Estimates from a network trained on simulations for real and hypothetical materials (not first-principles results):

Q: What does ML-r2SCAN+rVV10 give for Ga(010) on RuO2(101) (rutile structure) (remark: this method failed a lab check)?
A: The interface separation energy is 2.18 J/m^2.

Q: What does ML-DFT-r2SCAN give for AlHfF₇ (Pnma)?
A: The electronic dielectric constant is 2.20.